Values estimated by a neural network for materials that may not exist (not first-principles results):

When monoclinic Cu2Ni2Ta in C2/m is calculated with ML-r²SCAN, the ε″ (interband, 1.25 eV) is 30.5.
When orthorhombic AgAl6Sr3GeN in Cmcm is calculated with ML-r²SCAN, the ε″ (interband, 1.25 eV) is 19.0.